Estimates for ideal, clean interfaces

cubic Ba$_3$SnO(100) on tetragonal Cu$_2$ZnGeTe$_4$(001) was studied in estimated r2SCAN+rVV10 (remark: this method failed a lab check: work of separation), where its interface separation energy equals 1.9 J m⁻².
Pm-3m YPd3(100) on P-31m Ta2N(11-2-1) was studied in estimated r2SCAN+rVV10, where its interface separation energy equals 3.9 J m⁻².